# Estimates from a network trained on simulations for real and hypothetical materials

With ML-r2SCAN with hybrid band edges, we obtain for amorphous Sc0.8Y0.2O1.5 on InP (remark: a learned potential made the glass; this method failed a lab check) a conduction band offset ΔE_c (positive if lower in InP) of 2.56 eV.
With ML-r2SCAN with hybrid band edges, we obtain for the interface between a-Be0.8Hf0.2O1.2 and silicon (remark: a learned potential made the glass; this method failed a lab check) a conduction band offset ΔE_c (positive if lower in Si) of 2.24 eV.
Calculations on amorphous Zr0.9Si0.1O2 on In2AsP with ML-r2SCAN with hybrid band edges (remark: a learned potential made the glass; this method failed a lab check) yield a conduction band offset ΔE_c (positive if lower in In2AsP) of 2.63 eV.
With ML-r2SCAN with hybrid band edges, we obtain for amorphous Sc0.9Si0.1O1.55 on SiGe3 (remark: a learned potential made the glass; this method failed a lab check) a conduction band offset ΔE_c (positive if lower in SiGe3) of 2.50 eV.